Calculated results with some random noise added

w-AlN, vacancy–B complex (V_N–B_Al)
functional: approximate HSE06
remark: B_Al–v_N can rearrange into a lower defect
binding energy (B_Al (q = 0) + V_N (q = +1) -> (B_Al-V_N) (q = +1), isolated defects minus complex): 1.59 eV

h-BN [P63/mmc], C on B's site next to C on B's site
functional: approximate HSE06
binding energy (neutral pair from neutral constituents, isolated defects minus complex): -0.08 eV

c-Si, O–Pt complex (O_i–Pt_Si)
functional: approximate HSE06
binding energy (Pt_Si (q = 0) + O_i (q = 0) -> (Pt_Si-O_i) (q = 0), isolated defects minus complex): 0.74 eV

zinc-blende AlAs [F-43m, #216], H–Be complex (H_i–Be_Al)
functional: approximate HSE06
binding energy (neutral pair from neutral constituents, isolated defects minus complex): 2.62 eV

theta-Al2O3, N–Hf complex (N_O–Hf_Al)
functional: approximate HSE06
binding energy (EF at midgap, isolated defects minus complex): 0.9 eV

rhombohedral AlLaO3, vacancy–Hf complex (V_La–Hf_Al)
functional: approximate HSE06
binding energy (Hf_Al (q = +1) + V_La (q = -2) -> (Hf_Al-V_La) (q = -1), isolated defects minus complex): 0.71 eV

monoclinic ordered Hf0.5Zr0.5O2 [Pc, #7], W–Sr complex (W_Hf–Sr_Hf), chemically ordered alloy
functional: approximate HSE06
remark: the host may rearrange around Sr_Hf–W_Hf(+3); the host may rearrange around Sr_Hf(+1)
binding energy (Sr_Hf (q = +1) + W_Hf (q = +2) -> (Sr_Hf-W_Hf) (q = +3), isolated defects minus complex): 0.53 eV

4H-SiC, N–Al complex (N_C–Al_Si)
functional: approximate HSE06
binding energy (neutral pair from neutral constituents, isolated defects minus complex): 4.27 eV

diamond-cubic Ge [Fd-3m], As on Ge's site next to Sn on Ge's site
functional: approximate HSE06
binding energy (neutral pair from neutral constituents, isolated defects minus complex): 0.03 eV

β-Si3N4, Mg–C complex (Mg_Si–C_N)
functional: approximate HSE06
remark: C_N–Mg_Si can rearrange into a lower defect
binding energy (C_N (q = +1) + Mg_Si (q = 0) -> (C_N-Mg_Si) (q = +1), isolated defects minus complex): 1.16 eV

low quartz (SiO2), Zr–Zr complex (Zr_Si–Zr_Si)
functional: approximate HSE06
binding energy (Zr_Si (q = 0) + Zr_Si (q = 0) + h⁺ -> (Zr_Si-Zr_Si) (q = +1), isolated defects minus complex): 0.64 eV

2H-MoS2 [P6_3/mmc, #194], vacancy–Se complex (V_Mo–Se_S)
functional: approximate HSE06
binding energy (EF at the VBM, isolated defects minus complex): -0.05 eV

polar orthorhombic HfO2 [Pca2_1, #29], Ti–N complex (Ti_Hf–N_O)
functional: approximate HSE06
binding energy (N_O (q = -1) + Ti_Hf (q = -2) -> (N_O-Ti_Hf) (q = -3), isolated defects minus complex): -0.9 eV

baddeleyite (ZrO2), Nb–Hf complex (Nb_Zr–Hf_Zr)
functional: approximate HSE06
binding energy (EF at midgap, isolated defects minus complex): 0.12 eV

β-Ga2O3, oxygen–gallium divacancy (V_O–V_Ga)
functional: approximate HSE06
remark: a lower state of v_Ga–v_O(+2) may be missing; v_Ga–v_O can rearrange into a lower defect; v_Ga(+2) can rearrange into a lower defect; the host may rearrange around v_Ga(+2); v_Ga can rearrange into a lower defect
binding energy (Fermi level at the host's own trapped hole's level, isolated defects minus complex): 0.43 eV

2H-WS2, H–vacancy complex (H_i–V_S)
functional: approximate HSE06
binding energy (V_S (q = 0) + H_i (q = +1) -> (V_S-H_i) (q = +1), isolated defects minus complex): 1.48 eV